# Estimates from a network trained on simulations for real and hypothetical materials

Formula, Space group, Method, Remark, Result
Ga(010)/Ta2C(01−11) interface, -, ML-r2SCAN+rVV10, this method failed a lab check, work of separation 2.70 J/m^2
Gd3Nb2Mo5Pd2W5, P-1, ML-r2SCAN meta-GGA, -, rigidity modulus 63 GPa
LaIr4Ge6 (103), #121, ML-r2SCAN meta-GGA, -, surface energy γ 1.29 J/m^2
AgPdMgCdTe4, #82, ML-HSE06 hybrid DFT, -, E_form -0.42 eV per atom